{"compound": "Se0.7Sb0.19Ge0.11 glass", "method": "ML-HSE06", "remark": "a learned potential made the glass", "predicted gap without tail states [eV]": 1.91}
{"compound": "amorphous S68Sc21Al11 oxide", "method": "ML-r²SCAN", "remark": "a learned potential made the glass", "predicted gap with tail states [eV]": 4.14}